Estimates, from a fitted model

For each compound: ML-estimated band gap [eV]; ML-estimated formation energy [eV/atom]; ML-estimated room-temperature thermal conductivity [W/(cm K)]; ML-estimated melting point [K]; ML-estimated modulus of compression [GPa]
double perovskite Ca₂FeSbO₆, 2.3, -2.5, 0.042, 1943, 170
Ba₃Mn₂SnSb₂O₁₂, 2.3, -2.4, 0.024, 1727, 119
Sc₀.₉₈Ce₀.₀₂Ta₂NO₅, 2.6, -3.0, 0.031, 2106, 207
Rb₂Ce(AsO₄)₂, 2.7, -2.3, 0.021, 1231, 43.6
PbSeS₃, 1.7, -0.22, 0.0077, 738, 29.8
Ge6H6CrO5Cl, 2.1, -0.9, 0.023, 683, 24.2
P-1 MoP2S6, 1.8, -0.48, 0.074, 954, 22.8
BaCu₂Ge₀.₃₂Sn₀.₆₈Se₄, 1.6, -0.8, 0.0070, 1128, 44.7
Al0.31Cd0.69Pd3S4, 0.80, -0.51, 0.024, 1253, 108
Rb₂CSI₁₀, 1.9, -0.30, 0.0048, 448, 9.0
CeTlCoSe₃, 1.1, -1.1, 0.009, 1301, 36.3
Ge₀.₃Te₀.₂Pb₀.₇Se₀.₈, 0.46, -0.41, 0.0048, 1001, 40.2
GeSe₂S (P2₁/m, No. 11), 1.8, -0.28, 0.021, 633, 17.1
K3CrSb6C6, 1.3, 0.22, 0.023, 906, 24.9
CaFI (Pnma, No. 62), 6.2, -3.0, 0.021, 1125, 25.2
Cs2TiCuSe4, 1.6, -1.2, 0.0073, 1115, 19.6
BiTa₃C₂O₁₂, 3.5, -2.3, 0.017, 1426, 101
Cr₁₁(ZnO₆)₅, 1.3, -1.8, 0.031, 1227, 84
Si₀.₃SeSn₀.₇, 1.1, -0.45, 0.0079, 908, 34.8
P61 InAlS3, 3.0, -1.1, 0.012, 1271, 36.5
Al3InGe0.1Sn1.9Se8, 1.9, -0.76, 0.0073, 1100, 27.9
Cd₂O₅Sm₂, 3.4, -2.7, 0.023, 1861, 127
KZn₂BI₀.₆Br₁.₄O₃, 5.6, -1.9, 0.016, 1055, 27.4
K3Hf3CoNi3F24, 4.4, -3.2, 0.018, 1176, 54
KEuBr3, 3.0, -2.3, 0.008, 927, 18.8
As₂Rh₀.₉₈In₀.₀₂, 1.0, -0.49, 0.13, 1485, 154
Eu₂NiGe₂Se₆O, 1.6, -1.2, 0.010, 1177, 44.0
BaTeSe₂, 1.3, -1.2, 0.009, 1071, 32.1
Ba3Cr3InSe4Cl10, 2.0, -1.8, 0.0067, 984, 31.0
LiNdTiO4, 3.9, -3.3, 0.020, 1784, 124
CaS0.4Se0.6O4, 5.4, -2.1, 0.028, 1278, 70
Rb3AsP2Se11, 1.9, -0.55, 0.0064, 699, 14.3